Estimates, from a fitted model

Columns: ML-estimated bulk modulus [gigapascals]; ML-estimated coefficient of thermal conductivity [W/(m K)]
RuTeGe 115 9
Hf2Sm2O7 175 2.0
Nb20.4Ru5.4Co0.3Ge3.9 223 13
Zr0.7Cd0.3O2 174 3.3
Zn2Fe4Sb2S11 46.3 2.0
BaDy4S8 72 1.2
SbGeCl 25.1 2.4
Co(CS)2 35.8 6.1